(HfO$_{2}$)$_{0.681}$(TiO$_{2}$)$_{0.255}$(Ta$_{2}$O$_{5}$)$_{0.064}$ glass by ML-r2SCAN (remark: a learned potential made the glass) -> static relative permittivity 21.1
O$_{6}$SbVY (Cc, #9), neutral oxygen monovacancy ($\mathrm{v_{O}}$), at the O-rich extreme by ML-r²SCAN+U+rVV10 -> formation energy 3.45 eV
CaMn$_{9}$Pd$_{2}$ (I4$_{1}$/amd, #141) by ML-r2SCAN -> shear modulus 49 GPa
P63mc ZnO(11-20) on P-3m1 CaMg2As2(0001) by ML-r²SCAN+rVV10 with HSE06 band edges -> band offset VBM(ZnO) − VBM(CaMg$_{2}$As$_{2}$) -2.10 eV
RbS$_{2}$Sb (103) surface (I4/mmm, #139), from the bulk band edges by ML-r²SCAN+rVV10 -> ionization potential (IP) 4.05 eV
BiGe$_{52}$Tl (I4/mmm, #139) by ML-r²SCANh -> static ε$_{r}$ 21.8
Sr4Ti3O10 (I4/mmm), Cl on O's site by ML-r²SCAN with HSE06 band edges (remark: further charges may be stable) -> charge-state transition level (1+/0) referenced to the VBM 3.47 eV
Co(0001)/Al-terminated AlB$_{2}$(0001) interface by ML-r²SCAN+rVV10 (remark: this method failed a lab check) -> work of separation (WoS) 3.80 J m⁻²
Eu$_{8}$I$_{8}$P$_{8}$SnSr$_{7}$ (P31m, #157) by ML-HSE06 -> predicted band-gap energy 1.05 eV
Ca$_{79}$Cu$_{12}$La$_{9}$ glass (at.%) by ML-r2SCAN (remark: a learned potential made the glass) -> ΔE$_{f}$ 0.07 eV atom⁻¹
(SiO$_{2}$)$_{0.687}$(SrO)$_{0.185}$(TiO$_{2}$)$_{0.103}$(Ta$_{2}$O$_{5}$)$_{0.026}$ glass by ML-r2SCAN (remark: a learned potential made the glass) -> predicted bandgap with tail states 3.40 eV
EuMo2Ge2N (P4/mmm) by ML-r2SCAN -> bulk elastic modulus 151 GPa
Cu$_{3}$F$_{6}$Mg$_{3}$P$_{2}$ (I4/mmm, #139) by ML-r²SCAN+rVV10 -> predicted band-gap energy 0.00 eV
CoP$_{2}$Ru (P2$_{1}$/m, #11) by ML-r2SCAN -> shear modulus 109 GPa
amorphous In64Te24S12 by ML-r2SCAN (remark: a learned potential made the glass) -> static relative permittivity 31.1
Mg7GaNi8O16 (P-1) by ML-HSE06 -> predicted band-gap energy 0.79 eV